Approximate values: calculated results with some random noise added.

Note that the approximate HSE06 hybrid DFT E_CBM - E(+2/+1) for the yttrium–calcium complex (Y_Al–Ca_Al) in alpha-Al2O3 is about 7.7 eV.
Going by approximate r2SCAN meta-GGA, the energy of the highest saddle point for an impurity jump for migration of the Ta_Al–Va_Al pair in Al should be 1.97 eV.
The approximate PBE0 functional places the E(0/−2) - E_VBM for Ca on Al's site next to F on O's site in alpha-Al2O3 (R-3c) at about 8.2 eV.
The binding energy of the complex ((N_O–H_i)^+1 from N_O^0 + H_i^+1, positive if bound) for the hydrogen–nitrogen complex (H_i–N_O) in rutile SnO2 (P4_2/mnm), according to approximate HSE06 hybrid DFT, is about 0.1 eV.
